Estimates, from a fitted model

For each compound: ML-estimated formation enthalpy [eV/at.]; ML-estimated linear thermal expansion coefficient [10⁻⁶/K]; ML-estimated Debye temperature [K]; ML-estimated fusion temperature [kelvins]; ML-estimated bulk modulus [GPa]
Mn2PtS6 -0.63, 11.4, 330, 1288, 77
ScBr3 -2.0, 23.6, 170, 1009, 15.5
Cl2O5 -0.03, 45.6, 210, 240, 10.7
Ba2GeO4 -2.8, 14.2, 310, 1880, 74
Ta3S2F23 -2.7, 29.2, 170, 339, 11.1
NaBrO4 -0.42, 46.9, 270, 491, 21.0
BTiAl -0.73, 9.5, 840, 2255, 158
ScI3 -1.4, 24.7, 130, 1009, 13.9
MgPb -0.18, 27.7, 140, 777, 37.5
ErW2 [Fd-3m] 0.01, 6.7, 260, 2679, 179
Li2FeSe2 -1.0, 19.7, 260, 1179, 37.3
MgReC4 0.11, 6.5, 500, 1902, 178
BaHo3Br11 -2.2, 26.1, 150, 939, 22.2
NaFe(SO4)2 -1.7, 13.8, 440, 937, 44.7
MgH2SeO5 -1.5, 16.1, 440, 836, 47.9
Hg(SbO3)2 -1.4, 6.5, 320, 1364, 135
Cs3B2AsF12 -2.9, 32.5, 170, 536, 14.3
FeF4 -2.0, 25.2, 290, 517, 18.5
TaI5 -0.47, 31.1, 99, 659, 11.2
TiMo5 -0.10, 6.6, 430, 2340, 231
Sm3Ga0.94Al0.06N0.924O0.14 -1.1, 10.7, 300, 1738, 87
Sb2N 0.22, 12.9, 240, 896, 47.5
Rb6LaSbRu3O13 -1.9, 18.6, 280, 1303, 61
FeCuB5S10 -0.58, 8.7, 460, 1147, 83
Bi2Ge0.89Si0.11O5 -1.6, 8.9, 300, 1303, 77
Ni2Cd -0.02, 14.2, 300, 1254, 140
Sc5Sn10Ir3 -0.71, 12.3, 270, 1537, 109
Rb2GeCl6 -1.7, 39.5, 170, 734, 13.2
Gd6Ta2SbClO15 -3.4, 9.0, 370, 2054, 134
MnC4S2I2 0.12, 20.3, 170, 739, 14.0